Estimates for ideal, clean interfaces

Calculations on palmierite-type Sr<sub>3</sub>V<sub>2</sub>O<sub>8</sub>(01-12) with a β-K<sub>2</sub>SO<sub>4</sub>(001) overlayer with surrogate r2SCAN+rVV10 yield a work of separation of 0.63 J m-2.
Calculations on tetragonal SnO<sub>2</sub>(110) with a Td-WTe<sub>2</sub>(001) overlayer with surrogate r2SCAN+rVV10 (remark: this method failed a lab check: work of separation) yield a work of separation of 0.42 J m-2.
With surrogate r2SCAN+rVV10, we obtain for monoclinic TaS<sub>3</sub>(10-2) with an orthorhombic Ni<sub>3</sub>B(001) overlayer a work of separation of 1.75 J m-2.
With surrogate r2SCAN+rVV10, we obtain for cubic ZnSe(100) with a tetragonal Zr<sub>3</sub>Ge(100) overlayer (remark: this method failed a lab check: work of separation) a work of separation of 2.57 J m-2.
Calculations on cubic TaN(100) with a hexagonal Zr(0001) overlayer with surrogate r2SCAN+rVV10 yield a work of separation of 3.53 J m-2.
Calculations on tetragonal K<sub>2</sub>HgO<sub>2</sub>(110) with a tetragonal Ta<sub>5</sub>Si<sub>3</sub>(101) overlayer with surrogate r2SCAN+rVV10 (remark: this method failed a lab check: work of separation) yield a work of separation of 2.68 J m-2.
Calculations on tetragonal Si<sub>3</sub>Ge(210) [diamond structure (310)] with a hexagonal TiB<sub>2</sub>(0001) overlayer with surrogate r2SCAN+rVV10 (remark: this method failed a lab check: work of separation) yield a work of separation of 3.95 J m-2.
Calculations on cubic K<sub>2</sub>O(111) with a cubic LaPd<sub>3</sub>(111) overlayer with surrogate r2SCAN+rVV10 (remark: this method failed a lab check: work of separation) yield a work of separation of 0.94 J m-2.
With surrogate r2SCAN+rVV10, we obtain for Pm-3m ThTe(110) on Fm-3m PbTe(100) (remark: this method failed a lab check: work of separation) a work of separation of 1.06 J m-2.
With surrogate r2SCAN+rVV10, we obtain for orthorhombic MgSiN<sub>2</sub>(100) with an orthorhombic LiC(101) overlayer a work of separation of 1.37 J m-2.
With surrogate r2SCAN+rVV10, we obtain for tetragonal WSi<sub>2</sub>(101) with an orthorhombic PdGe(011) overlayer a work of separation of 2.2 J m-2.
Calculations on tetragonal FePd(001) with an orthorhombic TiGe<sub>2</sub>(010) overlayer with surrogate r2SCAN+rVV10 yield a work of separation of 3.47 J m-2.
With surrogate r2SCAN+rVV10, we obtain for Pmmn Ag3Sn(100) on Pm-3m MgAu(111) a work of separation of 1.73 J m-2.
Calculations on tetragonal MnF<sub>2</sub>(100) with a cubic ZrRh<sub>3</sub>(110) overlayer with surrogate r2SCAN+rVV10 (remark: this method failed a lab check: work of separation) yield a work of separation of 1.57 J m-2.
With surrogate r2SCAN+rVV10, we obtain for trigonal PtSe<sub>2</sub>(0001) with a CsCl-type ThTe(110) overlayer a work of separation of 1.32 J m-2.
Calculations on Pm-3m HfRu(110) on P-6m2 MoP(10-10) with surrogate r2SCAN+rVV10 yield a work of separation of 4.16 J m-2.
Calculations on B1 KI(110) with a CaFe2O4-type SrY<sub>2</sub>O<sub>4</sub>(001) overlayer with surrogate r2SCAN+rVV10 yield a work of separation of 0.44 J m-2.
Calculations on V(110) in contact with lithiophosphate-type Li<sub>3</sub>PO<sub>4</sub>(110) with surrogate r2SCAN+rVV10 (remark: this method failed a lab check: a work of adhesion's change between two substrates) yield a work of separation of 0.8 J m-2.
Calculations on bcc Li(110) with an antifluorite Rh<sub>2</sub>P(110) overlayer with surrogate r2SCAN+rVV10 yield a work of separation of 2.6 J m-2.
Calculations on orthorhombic BaCl<sub>2</sub>(001) with an orthorhombic Ru<sub>5</sub>Si<sub>3</sub>(100) overlayer with surrogate r2SCAN+rVV10 (remark: this method failed a lab check: work of separation) yield a work of separation of 0.86 J m-2.
With surrogate r2SCAN+rVV10, we obtain for α-Al(100) with a cubic Mo<sub>3</sub>Si(111) overlayer a work of separation of 3.59 J m-2.
Calculations on Pbam Pb3O4(100) on P-3m1 Cs2PtC2(11-20) with surrogate r2SCAN+rVV10 yield a work of separation of 0.92 J m-2.
Calculations on Ba(110) in contact with zircon-type YVO<sub>4</sub>(110) with surrogate r2SCAN+rVV10 (remark: this method failed a lab check: a work of adhesion's change between two substrates) yield a work of separation of 1.09 J m-2.
Calculations on tetragonal Ta<sub>4</sub>N<sub>5</sub>(001) with a NaTl-type LiGa(100) overlayer with surrogate r2SCAN+rVV10 yield a work of separation of 1.89 J m-2.
With surrogate r2SCAN+rVV10, we obtain for rhombohedral RbErS<sub>2</sub>(10-14) with a cubic TbHg(100) overlayer (remark: this method failed a lab check: work of separation) a work of separation of 1.63 J m-2.
With surrogate r2SCAN+rVV10, we obtain for cubic AgBr(110) with a bcc Na(110) overlayer (remark: this method failed a lab check: work of separation) a work of separation of 0.89 J m-2.
Calculations on 4H SiC(0001)A with a bct Pa(110) overlayer with surrogate r2SCAN+rVV10 (remark: this method failed a lab check: work of separation) yield a work of separation of 5.43 J m-2.
Calculations on β′-TaRu(101) with a TiSi<sub>2</sub>(021) [Cmcm] overlayer with surrogate r2SCAN+rVV10 yield a work of separation of 4.04 J m-2.
Calculations on monoclinic Sr<sub>2</sub>Ru<sub>3</sub>O<sub>10</sub>(100) with a hexagonal Ti(0001) overlayer with surrogate r2SCAN+rVV10 yield a work of separation of 5.49 J m-2.
Calculations on tetragonal ZnF<sub>2</sub>(101) with a cubic ZrIr<sub>3</sub>(111) overlayer with surrogate r2SCAN+rVV10 (remark: this method failed a lab check: work of separation) yield a work of separation of 1.51 J m-2.
With surrogate r2SCAN+rVV10, we obtain for cubic GaSb(100) with a cubic CaS(100) overlayer a work of separation of 0.45 J m-2.
With surrogate r2SCAN+rVV10, we obtain for P63/mmc La(0001) on P6222 NbSi2(0001) a work of separation of 2.93 J m-2.